## non-crystalline Si–Al–Zr–Sr–O–N (14.2 at.% Si, 13.8 at.% Al, 7.3 at.% Zr, 5.3 at.% Sr, 41.1 at.% O and 18.5 at.% N)
ML-r2SCAN+rVV10 results
remark: a learned potential made the glass
Young's modulus of elasticity: 121 GPa

## CsCd(CO$_{3}$)F (No. 188)
ML-r²SCAN results
total (electronic + ionic) dielectric constant: 7

## non-crystalline Ti$_{26.3}$Te$_{7}$O$_{66.7}$
ML-r2SCAN+rVV10 results
remark: a learned potential made the glass
Young's modulus of elasticity: 93 GPa

## non-crystalline B$_{25.6}$Lu$_{14.4}$O$_{60}$
ML-r2SCAN+rVV10 results
remark: a learned potential made the glass
formation energy per atom (E$_{form}$): -3.0 eV per atom

## Sc$_{8}$Co$_{8}$GeC$_{7}$ (No. 156)
ML-r²SCAN results
formation energy per atom: -0.4 eV per atom

## Bi (0001) contact to ML SnS
ML-r2SCAN+rVV10 results
unrelaxed work of separation W$_{sep}$: 0.4 J/m2

## ZnAlGaGeP$_{4}$ (No. 82), temperature: 300
ML-r2SCAN+rVV10 results
κ$_{L}$ (avg., isotopically pure, 300 K, r2SCAN-BTE): 43 W/mK

## Pd-Zr compound PdZr$_{2}$ (No. 25)
ML-PBEsol + spin-orbit coupling results
electrical resistivity at 300 K: 73 μΩ·cm

## UPt₃Cs₂S₆ (Fmmm), (0 1 1) surface, from the bulk band edges
ML-HSE06 results
ionization potential (IP): 5.3 eV

## HfGeO$_{4}$ (No. 141)
ML-HSE06 results
remark: without LO-TO splitting
ω$_{max}$(Γ): 910 cm⁻¹

## hexagonal MoSe$_{2}$ (0001)/cubic CdS (110) interface
ML-r2SCAN+rVV10 with HSE06 band edges results
hole barrier from the film into the substrate: 1.1 eV

## Mg$_{8}$Se$_{2}$S$_{5}$Cl$_{2}$ (No. 71), (010) face
ML-r²SCAN results
ionization potential (IP): 5.6 eV